Estimates, from a fitted model

# ML-estimated band gap E_g [eV]; ML-estimated thermal conductivity [W/(m K)]; ML-estimated Young's modulus [GPa]; ML-estimated atomic volume Ω [Å³]
Ama2 BaNi₂Se₄Sn: 0.71 0.87 56 23.8
Pbam As₆Ca₅Si₂: 1.1 1.98 79 24.3
AsIO: 2.5 2.01 29.8 25.3
Ba2MgMoS6: 1.3 0.95 68 23.6
BaDyYO4: 5.0 1.88 160 15.73
NiI₀.₀₈Br₁.₉₂: 2.7 2.38 29.3 24.8
Ga₁.₁Cu₀.₄Se₂.₆: 1.5 2.22 55 23.7
P2/c N₇P₃Sr₃: 4.3 4.41 153 13.45